These calculated values have been blurred a little, so none is exact.

With the approximate r2SCAN+rVV10 with HSE06 band edges functional, the band offset CBM(KNbO3) − CBM(Cu2S) for Amm2 KNbO3(010) on P43212 Cu2S(100) works out to -0.55 eV.
The approximate r2SCAN+rVV10 with HSE06 band edges prediction for the band offset CBM(Cu2WS4) − CBM(MgGeN2) of tetragonal Cu2WS4 (001) grown on orthorhombic MgGeN2 (010) is about -2.23 eV.
Our approximate r2SCAN+rVV10 with HSE06 band edges estimate of the band offset CBM(CaH2) − CBM(YN) for orthorhombic CaH2 (100) grown on cubic YN (100) is 2.1 eV.
The band offset CBM(Ag2BaSnSe4) − CBM(Mg2Sn) for orthorhombic Ag2BaSnSe4 (010) grown on cubic Mg2Sn (111), according to approximate r2SCAN+rVV10 with HSE06 band edges, is about 0.10 eV.
For the band offset CBM(GeO2) − CBM(La2Si2O7) for tetragonal GeO2 (101) grown on monoclinic La2Si2O7 (001), the approximate r2SCAN+rVV10 with HSE06 band edges value is about -4.1 eV.
The predicted band offset CBM(K2HgO2) − CBM(PdF4) for tetragonal K2HgO2 (001) grown on orthorhombic PdF4 (010), using approximate r2SCAN+rVV10 with HSE06 band edges, is about 1.62 eV.
If you need the band offset CBM(ZrS2) − CBM(ThCu2P2) for trigonal ZrS2 (0001) grown on trigonal ThCu2P2 (0001), approximate r2SCAN+rVV10 with HSE06 band edges gives about 0.4 eV.
The band offset CBM(Ge2Sb2Te5) − CBM(RbLuSe2) for trigonal Ge2Sb2Te5 (0001) grown on rhombohedral RbLuSe2 (0001), according to approximate r2SCAN+rVV10 with HSE06 band edges, is about -2.7 eV.
[approximate r2SCAN+rVV10 with HSE06 band edges] The band offset CBM(BN) − CBM(P2O5) for F-43m BN(110) on Pnma P2O5(100) is about 1.82 eV.
For Pn-3m SiC2N4(100) on R-3m TlErS2(0001) (remark: 4f levels left out), the band offset CBM(SiC2N4) − CBM(TlErS2) at the approximate r2SCAN+rVV10 with HSE06 band edges level of theory is 1.16 eV.
The predicted band offset CBM(TaBO4) − CBM(BaSiO3) for tetragonal TaBO4 (110) grown on orthorhombic BaSiO3 (001), using approximate r2SCAN+rVV10 with HSE06 band edges, is -2.24 eV.
In this work, the band offset CBM(MgB7) − CBM(BaZnF4) for orthorhombic MgB7 (010) grown on orthorhombic BaZnF4 (010) at the approximate r2SCAN+rVV10 with HSE06 band edges level is 0.73 eV.
The short answer is that the approximate r2SCAN+rVV10 with HSE06 band edges band offset CBM(Mg2Si) − CBM(ZrS3) for cubic Mg2Si (110) grown on monoclinic ZrS3 (001) is -0.50 eV.
The value we adopt for the approximate r2SCAN+rVV10 with HSE06 band edges band offset CBM(GeTe) − CBM(MgGeAs2) of R3m GeTe(11-20) on I-42d MgGeAs2(001) is 0.30 eV.
We consider tetragonal CdZnTe2 (100) [zincblende (110)] grown on orthorhombic GeS (001), for which the approximate r2SCAN+rVV10 with HSE06 band edges band offset CBM(CdZnTe2) − CBM(GeS) is about -0.67 eV.
Going by approximate r2SCAN+rVV10 with HSE06 band edges, the band offset CBM(GeS) − CBM(ZrS3) for orthorhombic GeS (001) grown on monoclinic ZrS3 (001) should be about 1.49 eV.
What does approximate r2SCAN+rVV10 with HSE06 band edges give for the band offset CBM(GaN) − CBM(InGaN2) of P63mc GaN(11-20) on Pmc21 InGaN2(010) [wurtzite (10-10)]? 1.45 eV.
Note that the approximate r2SCAN+rVV10 with HSE06 band edges band offset CBM(Tm2O3) − CBM(Sr3BiN) for Ia-3 Tm2O3(110) on Pm-3m Sr3BiN(110) (remark: 4f levels left out) is about 0.44 eV.
